# Estimates from a network trained on simulations for known or invented materials

SrCd3O4(110) slab (Cmmm), from the bulk band edges / ML-DFT (r2SCAN) / ionisation energy 4.6 eV